# Predictions of a model fitted to DFT for materials that may not exist

formula & symmetry & method & remark & maximum zone-center phonon frequency (no LO-TO splitting) [cm-1] \\
\hline
rubidium magnesium triiodide & P63/mmc, hexagonal & ML-r²SCAN+U+rVV10 & without LO-TO splitting & 273 \\
WMo2Se4S2 & P3m1 & ML-r²SCAN+rVV10 & without LO-TO splitting & 434 \\
Zn15Ge8Te6S5O12 & P-42m & ML-r²SCAN & without LO-TO splitting & 609 \\
AsSbTe3 & R3m, rhombohedral & ML-r²SCAN & without LO-TO splitting & 191 \\
CdMgSe2 & Pmn21, orthorhombic & ML-r²SCAN+rVV10 & without LO-TO splitting & 297 \\
Ba7Lu2W5O24 & P-31c & ML-r²SCAN & without LO-TO splitting & 864 \\
BiGa31O48 & P1, triclinic & ML-r²SCANh & without LO-TO splitting & 768 \\
MgP2O6 & Cmcm & ML-r²SCAN & without LO-TO splitting & 1327 \\
BiIn6SbSe12 & R3m, rhombohedral & ML-r²SCAN+rVV10 & without LO-TO splitting & 216 \\
C4H6ON2S2 & P-1, triclinic & ML-r²SCAN & without LO-TO splitting & 3321 \\
Cs11F24LiSc4 & R-3, rhombohedral & ML-r²SCAN & without LO-TO splitting & 554 \\
FeInP4 & P2/m, monoclinic & ML-r²SCAN & without LO-TO splitting & 459 \\
Au8S3 & R-3m & ML-r²SCAN+rVV10 & without LO-TO splitting & 372 \\
KBiMo2O8 & C2/m & ML-r²SCAN & without LO-TO splitting & 945 \\
O40Si8Sr23Xe & P4, tetragonal & ML-r²SCAN & without LO-TO splitting & 1009 \\
As6Cd2O18Sr & P222, orthorhombic & ML-r²SCAN & without LO-TO splitting & 932 \\
LaGeSbO6 & P312 & ML-r²SCAN & without LO-TO splitting & 702 \\
CdHfO8Sb2 & C2/c, monoclinic & ML-HSE06 & without LO-TO splitting & 806 \\
CaMgO10P2U & C2, monoclinic & ML-r²SCAN & without LO-TO splitting & 1111 \\
Sb2Sr4Te & I-42d, tetragonal & ML-r²SCAN+rVV10 & without LO-TO splitting & 152 \\
terbium titanate & Fd-3m, cubic & ML-r²SCAN & without LO-TO splitting & 788 \\
Ac3HfN4 & Pm-3m, cubic & ML-r²SCAN & without LO-TO splitting & 418 \\
chlorine(V) fluoride & Cmc21, orthorhombic & ML-r²SCAN & without LO-TO splitting & 821 \\
NaCrW2O8 & P2/c & ML-r²SCAN+U & without LO-TO splitting & 959 \\